Learned estimates of DFT results for possibly hypothetical materials:

| compound | method | remark | work of separation (WoS) [J/m^2] |
|---|---|---|---|
| monoclinic MoO₂(101̄) on a cubic PbSe(100) substrate | ML-r²SCAN+rVV10 | this method failed a lab check | 0.5 |
| PuBr3-type DyCl₃(010) on a fcc Au(111) substrate, lattice match 2 | ML-r²SCAN+rVV10 | this method failed a lab check | 0.4 |
| trigonal Ag₂F(101̄0) on a rock-salt MgO(100) substrate | ML-r²SCAN+rVV10 | this method failed a lab check | 1.1 |
| tetragonal ZrO₂(001) on a B2 TiTc(100) substrate | ML-r²SCAN+rVV10 | this method failed a lab check | 2.8 |
| orthorhombic SrN₆(011) on an orthorhombic GeSe(100) substrate | ML-r²SCAN+rVV10 | this method failed a lab check | 0.2 |
| rhombohedral B₆P(101̄1) on a tetragonal NbTe₄(100) substrate | ML-r²SCAN+rVV10 | this method failed a lab check | 1.3 |
| CsCl-type TmTl(100) on a wurtzite-derived Zn₂PN₃(100) substrate | ML-r²SCAN+rVV10 | this method failed a lab check | 3.0 |
| R-3m Sb(0001) on Pmn21 Cu2CdSiSe4(010) | ML-r²SCAN+rVV10 | this method failed a lab check | 0.4 |
| I41/amd ScPO4(110) on P4/nmm SnO(001) | ML-r²SCAN+rVV10 | this method failed a lab check | 0.3 |
| rhombohedral Sb(0001) on a trigonal TiS₂(0001) substrate | ML-r²SCAN+rVV10 | this method failed a lab check | 0.4 |
| cubic SrS(100) on a cubic CaSe(100) substrate, lattice match 2 | ML-r²SCAN+rVV10 | this method failed a lab check | 0.6 |
| I4/mcm Hf2Ge(112) on R-3m Ti8C5(0001) | ML-r²SCAN+rVV10 | this method failed a lab check | 4.0 |